Properties predicted by machine learning for real and hypothetical materials (not calculations)

Ti3Se4 (Fd-3m, cubic) by ML-r²SCAN => largest phonon band gap 11 cm-1
WAlYO6 (P-31c, trigonal) by ML-r²SCAN => largest phonon band gap 38 cm-1
Rh2BaGe2 (I4/mmm, tetragonal) by ML-r²SCAN => largest phonon band gap 36 cm-1
SbGa3As4 (P-43m, cubic) by ML-r²SCAN => largest phonon band gap 6 cm-1
ordered MgSe0.5S0.5 (P-4m2, tetragonal) by ML-r2SCAN+rVV10 => largest phonon band gap 30 cm-1
KMnO4 (Pnma) by ML-r²SCAN => largest phonon band gap 491 cm-1
Ge2MoO4(SeO3)2 (Pnma) by ML-r²SCAN => largest phonon band gap 63 cm-1
Mn3MgTe4 (P-4m2, tetragonal) by ML-r2SCAN+rVV10 => largest phonon band gap 61 cm-1
La4V2O11 (P-1) by ML-r²SCAN => largest phonon band gap 193 cm-1
Zn4Sb2O9 (P-3c1) by ML-r²SCAN => largest phonon band gap 11 cm-1
V2Hf3Ce2O12 (P2_12_12_1, orthorhombic) by ML-r2SCAN+U => largest phonon band gap 15 cm-1
YP3O9 (Cc) by ML-r²SCAN => largest phonon band gap 164 cm-1